Surrogate-model predictions

ML-estimated r2SCAN+rVV10 run on MoSi2(001)/Mo2C(111) interface finished: ideal work of separation = 4.19 J/m2
ML-estimated r2SCAN+rVV10 run on RhSi(111)/hexagonal GaN(0001)A interface (remark: this method failed a lab check: work of separation) finished: ideal work of separation = 4.38 J/m2
ML-estimated r2SCAN+rVV10 run on Ta3Al2C(100)/YSb(100) interface finished: ideal work of separation = 2.13 J/m2
ML-estimated r2SCAN+rVV10 run on TiGa3(001)/InBi(001) interface finished: ideal work of separation = 1.27 J/m2
ML-estimated r2SCAN+rVV10 run on LuIr2(100)/NdPt2(110) interface finished: ideal work of separation = 3.82 J/m2
ML-estimated r2SCAN+rVV10 run on ThOTe(001)/PbZrO3(001) interface finished: ideal work of separation = 0.55 J/m2
ML-estimated r2SCAN+rVV10 run on Ca4As2O(101)/Bi2Te3(0001) interface finished: ideal work of separation = 0.64 J/m2
ML-estimated r2SCAN+rVV10 run on P-3m1 HfTe2(0001) on Cmc21 Si2N2O(110) (remark: this method failed a lab check: work of separation) finished: ideal work of separation = 0.47 J/m2
ML-estimated r2SCAN+rVV10 run on RuAl(110) on InTaO4(−111) (wolframite structure) (remark: this method failed a lab check: a work of adhesion's change between two substrates) finished: ideal work of separation = 1.72 J/m2
ML-estimated r2SCAN+rVV10 run on TiSe(10-10)/CdO(100) interface (remark: this method failed a lab check: work of separation) finished: ideal work of separation = 0.49 J/m2
ML-estimated r2SCAN+rVV10 run on Cu(111)/TlErS2(0001) interface (remark: this method failed a lab check: work of separation) finished: ideal work of separation = 0.65 J/m2
ML-estimated r2SCAN+rVV10 run on Pm-3m YbIn(111) on F-43m BN(111)B (remark: this method failed a lab check: work of separation) finished: ideal work of separation = 2.41 J/m2
ML-estimated r2SCAN+rVV10 run on I4/mcm Pt3Ge(101) on I4/mmm VNi3(112) finished: ideal work of separation = 4.16 J/m2
ML-estimated r2SCAN+rVV10 run on Zr2InN(10-10)/HfS2(0001) interface (remark: this method failed a lab check: work of separation) finished: ideal work of separation = 1.16 J/m2
ML-estimated r2SCAN+rVV10 run on Nb4O5(100)/InP(110) interface (remark: this method failed a lab check: work of separation) finished: ideal work of separation = 2.13 J/m2
ML-estimated r2SCAN+rVV10 run on Cr(110)/Ti2InN(0001) interface finished: ideal work of separation = 4.34 J/m2
ML-estimated r2SCAN+rVV10 run on VS4(11-1)/RbHoS2(10-14) interface finished: ideal work of separation = 0.34 J/m2
ML-estimated r2SCAN+rVV10 run on P-62m Pd2Ge(11-21) on Cmcm SnSe(111) (remark: this method failed a lab check: work of separation) finished: ideal work of separation = 1.14 J/m2
ML-estimated r2SCAN+rVV10 run on Fm-3m BaF2(111) on P-3m1 Mg3Sb2(0001) finished: ideal work of separation = 1.21 J/m2
ML-estimated r2SCAN+rVV10 run on I4/mmm In(101) on P63/mmc K3Sb(0001) (remark: this method failed a lab check: work of separation) finished: ideal work of separation = 0.75 J/m2
ML-estimated r2SCAN+rVV10 run on CoPt(001)/Cu2CdSiTe4(103) interface (remark: this method failed a lab check: work of separation) finished: ideal work of separation = 2.68 J/m2
ML-estimated r2SCAN+rVV10 run on P63/mcm Sc5Si3(10-10) on Fd-3m Mg2GeO4(110) (remark: this method failed a lab check: work of separation) finished: ideal work of separation = 3.31 J/m2
ML-estimated r2SCAN+rVV10 run on AuSn4(010)/MgAg(100) interface finished: ideal work of separation = 1.46 J/m2
ML-estimated r2SCAN+rVV10 run on PdTe2(0001)/Sc2O2S(0001) interface (remark: this method failed a lab check: work of separation) finished: ideal work of separation = 0.29 J/m2
ML-estimated r2SCAN+rVV10 run on Fdd2 Y3Ge5(010) on P6/mmm BaAg5(10-10) finished: ideal work of separation = 1.51 J/m2
ML-estimated r2SCAN+rVV10 run on TiGa3(112)/CoSn(10-10) interface finished: ideal work of separation = 2.62 J/m2
ML-estimated r2SCAN+rVV10 run on ZnTe(111)B/Bi2Te2Se(0001) interface finished: ideal work of separation = 0.28 J/m2
ML-estimated r2SCAN+rVV10 run on Al3Sc(111)/Mo-terminated Mo3Si(110) (A15 type) interface (remark: this method has passed no lab check, and failed one on pairs that react) finished: ideal work of separation = 3.84 J/m2
ML-estimated r2SCAN+rVV10 run on TiIr3(110)/RbF(100) interface (remark: this method failed a lab check: work of separation) finished: ideal work of separation = 0.63 J/m2
ML-estimated r2SCAN+rVV10 run on ZrB12(110)/LuIr2(110) interface finished: ideal work of separation = 4.89 J/m2
ML-estimated r2SCAN+rVV10 run on BaTiF6(11-20)/NaI(100) interface finished: ideal work of separation = 0.22 J/m2
ML-estimated r2SCAN+rVV10 run on P4/nmm PaAs2(001) on P63/mmc K3P(0001) (remark: this method failed a lab check: work of separation) finished: ideal work of separation = 0.44 J/m2